Neural-network predictions for known or invented materials (not first-principles results).

ML-r2SCAN+U predicts that Rb3Co(NO3)Br4 (Pnma) has a hole effective mass of 10 m_e.
ML-DFT-r2SCAN gives Sr33TiV2In27Au13 (Cmc2_1) a Drude plasma energy ħΩ_p of 1.5 eV.